Estimated by a model fitted to DFT

* disilicon dinitride oxide (space group Cmc2₁), Sn-P pair (Sn_Si–P_Si): estimated HSE06 Eb (positive = bound) for Fermi energy at mid-gap 0.23 eV
* h-boron nitride (space group P6₃/mmc), Sn-Re pair (Sn_B–Re_B): ML-predicted HSE06 Eb (positive = bound) for Fermi energy at mid-gap 0.55 eV